* non-crystalline Li25.9Ti23O35.8N15.4: ML-r²SCAN (remark: a learned potential made the glass) static relative permittivity εr 20.7
* amorphous Zr51N17Al32: ML-r²SCAN (remark: a learned potential made the glass) formation energy per atom (E_form) -0.71 eV/atom
* PdSe(100) on an YCuS2(100) substrate: ML-r2SCAN+rVV10 with HSE06 band edges VBO (PdSe − YCuS2) 0.36 eV
* Mg0.875Zn0.125S/Ge0.9375Si0.0625 heterojunction, strained to CdS0.1875Se0.8125 (110): ML-HSE06+SOC (remark: this method failed a lab check) CBO (Si0.0625Ge0.9375 − Zn0.125Mg0.875S) -0.87 eV
* monoclinic ThCr4La11N20 [Cm, no. 8]: ML-r²SCAN incompressibility 127 GPa
* monoclinic MoRa2O3F4 [Cc, no. 9]: ML-HSE optical permittivity ε_opt 2.98
* LaScO3/LaAl0.75Lu0.25O3 on Ba0.5Sr0.5HfO3(001): an ML model of a dielectric-dependent hybrid+SOC (remark: this method failed a lab check) CBO (LaAl0.75Lu0.25O3 − LaScO3) -0.06 eV
* orthorhombic V2O5 [Pmmn, no. 59], Ru_V defect: ML-r2SCAN+rVV10 with HSE06 band edges (remark: further charges may be stable) (+/0) level relative to the valence band maximum 1.74 eV
* LaPd5 deposited on BeTe(110): ML-r²SCAN interface energy per unit area -0.21 J/m^2
* monoclinic Zn5Ga5Ni2 [C2/m, no. 12], neutral V_Zn defect, Zn-rich: ML-r2SCAN+rVV10 energy of formation 0.31 eV
* Ti4Fe5 [P-1]: ML-r²SCAN incompressibility 128 GPa
* non-crystalline indium-germanium-selenium-sulfur (24 at.% In, 39 at.% Ge, 24 at.% Se and 13 at.% S): ML-r2SCAN+rVV10 (remark: a learned potential made the glass) mass density 5.19 g/cm^3